# Approximate values from a learned model for real and hypothetical materials (not simulated directly)

At the ML-hybrid DFT (HSE06) level, Ag2Br8CsTc (space group #2) shows an estimated energy band gap of 0.06 eV.